Task: estimate the ML model of the study of adsorption in HSE06+D4 (starting from r2SCAN's structures) result for the Fe<sub>4</sub>Mn (011) surface [Fmmm, #69].
Answer: adsorption energy of H by HSE06+D4 -0.82 eV

Q: What does ML-RPBE give for the Ge<sub>3</sub>Ta<sub>22</sub>Hg<sub>5</sub> (001) surface [P4, #75]?
A: The adsorption energy of H by RPBE is 0.09 eV.

Task: estimate the ML model of the study of adsorption in HSE06 (starting from r2SCAN's structures) result for the W<sub>2</sub>Mo<sub>7</sub>Fe<sub>14</sub>Ga<sub>7</sub>N<sub>10</sub> (100) surface [P4/mmm, #123].
Answer: adsorption energy of CO by HSE06 -1.85 eV

Task: estimate the ML model of the study of adsorption in HSE06+D4 (starting from r2SCAN's structures) result for the CoCaSi<sub>2</sub> (001) surface [P4/nmm, #129].
Answer: adsorption energy of CO by HSE06+D4 -1.36 eV